Predictions of a model fitted to DFT for known or invented materials

| crystal | symmetry | functional | result |
|---|---|---|---|
| cubic RbReN2 | Fd-3m | ML-DFT (r2SCAN) | formation enthalpy with spin-orbit coupling -0.40 eV atom⁻¹ |
| tetragonal Mg4Te3Se | P-4m2 | ML-r²SCAN and HSE06 | elastic constant C44 19.3 GPa |
| triclinic Ga14H14MnN10 | P-1 | ML-r²SCAN+rVV10 | predicted volume deformation potential of the band gap aV -1.38 eV |
| monoclinic TlYP2Se6 | P21/c | ML-DFT (r2SCAN) | Young's modulus E 31.9 GPa |